Approximate values from a learned model for possibly hypothetical materials (not first-principles results).

Formula & Functional & Remark & Work of separation [J/m²] \\
\hline
Rh(111)/HfC(001) interface & ML-r2SCAN+rVV10 & this method failed a lab check & 3.62 \\
Pb(111)/HfSiO4(101) interface & ML-r2SCAN+rVV10 & this method failed a lab check & 0.67 \\
TiN(001)/V-terminated V3Si(111) interface & ML-r2SCAN+rVV10 & this method failed a lab check & 2.79 \\
Hf(0001)/YB-terminated YB2(11−21) interface & ML-r2SCAN+rVV10 & this method failed a lab check & 3.63 \\
Ir(111)/Al-terminated Nb2AlC(0001) interface & ML-r2SCAN+rVV10 & this method failed a lab check & 5.03 \\
La(001) on Pt2Si(112) (ThH2 structure) & ML-r2SCAN+rVV10 & this method failed a lab check & 3.37 \\
Os(0001)/VN(110) interface & ML-r2SCAN+rVV10 & this method failed a lab check & 4.25 \\
Tl(0001) on Nb2O5(100) (B-type pentoxide structure) & ML-r2SCAN+rVV10 & this method failed a lab check & 0.53 \\
RuAl(110)/LiTaO3(10−10) interface & ML-r2SCAN+rVV10 & this method failed a lab check & 1.33 \\
AgMg(110)/MoO3(100) interface & ML-r2SCAN+rVV10 & this method failed a lab check & 1.81 \\
RuAl(110)/PtSi(011) interface & ML-r2SCAN+rVV10 & this method failed a lab check & 3.26 \\
CuPd(110) on Pt2Si(101) (ThH2 structure) & ML-r2SCAN+rVV10 & this method failed a lab check & 2.97 \\
NiAl(110) on Si-ended W5Si3(110) (W5Si3 structure) & ML-r2SCAN+rVV10 & this method failed a lab check & 2.89 \\
K(110)/V-terminated V2AlC(0001) interface & ML-r2SCAN+rVV10 & this method failed a lab check & 1.15 \\
Ca(111)/HfC(110) interface & ML-r2SCAN+rVV10 & this method failed a lab check & 3.08 \\
CuZn(110)/SnO(001) interface & ML-r2SCAN+rVV10 & this method failed a lab check & 0.92 \\
Tl(0001)/ReB2(10−10) interface & ML-r2SCAN+rVV10 & this method failed a lab check & 1.90 \\
Au(111) on LaGaO3(120) (orthorhombic perovskite structure) & ML-r2SCAN+rVV10 & this method failed a lab check & 0.81 \\
Sr(001)/TiSi-terminated Ti5Si3(0001) interface & ML-r2SCAN+rVV10 & this method failed a lab check & 1.56 \\
RuAl(110) on Zr-ended Zr2SnC(0001) (211 MAX structure) & ML-r2SCAN+rVV10 & this method failed a lab check & 4.54 \\
Sr(001)/SrVO3(110) interface & ML-r2SCAN+rVV10 & this method failed a lab check & 1.72 \\
Pt(001) on Si-ended Ti3SiC2(0001) (312 MAX structure) & ML-r2SCAN+rVV10 & this method failed a lab check & 5.08 \\
In(101) on Al2O3(11−20) (corundum structure) & ML-r2SCAN+rVV10 & this method failed a lab check & 0.57 \\
CuAu(101) on OsO2(110) (rutile structure) & ML-r2SCAN+rVV10 & this method failed a lab check & 1.63 \\